# Approximate values from a learned model for possibly hypothetical materials

Sn2O3(CO3) (P-1)
functional: ML-r²SCAN+rVV10
ΔHf: -1.62 eV/atom